Estimates, from a fitted model

# ML-estimated bulk modulus [GPa]
tetragonal NaNi2P2 (I4/mmm) is 98
Pt0.98Rh0.02Bi2 is 110
rhombohedral K3BH6 (R-3) is 14.7
NbTaAl2S8 is 40.0
CrFeRu (Fm-3m) is 218
As2Hg3 is 42.9
Ni4Sb7.69Sn4.31 is 76
SrCd2HgIrS6 is 57